1. Ba₂AuAl₆Ag₄ (R3m): ML-r2SCAN meta-GGA figure of merit ρ_0λ 19.9 ×10⁻¹⁶ Ω m²